Rough figures, taken from calculations and perturbed at random

At the approximate hybrid DFT (HSE06) level, the V_{O}–Si_{Hf} pair in ferroelectric orthorhombic hafnium dioxide shows a transition level above valence band (-1/-2) of 4.8 eV.
According to approximate hybrid DFT (HSE06), P on C's site next to P on C's site in 4H-SiC (P63mc) has a binding energy (positive if they attract) (Fermi level at mid-gap) of -0.8 eV.